Estimated by a model fitted to DFT

Within ML-HSE06, the first-neighbour pair formed by the H interstitial and the Sn-on-Hf substitution in baddeleyite-type HfO2 is found to have a binding energy at E_F = the host's own trapped hole's level of 0.05 eV.